Machine-learning estimates, not calculations

cubic diamond (C), C_i defect immediately neighbouring a single Cu interstitial by ML-HSE06 => binding energy (positive if they attract) (C_i(0) + Cu_i(0) → C_i–Cu_i(0)) 3.78 eV
diamond-cubic Ge (space group Fd-3m), nearest-neighbour pair of the Cr_i defect and one Ti atom in place of a host Ge atom by ML-predicted HSE06 => complex binding energy for total charge +2 0.41 eV